Machine-learning estimates, not calculations

Formula; Functional; W_sep [J m-2]
Pmmn Ag3Sn(100) on P-3m1 Ta2C(10-10); ML-estimated r2SCAN+rVV10; 3.46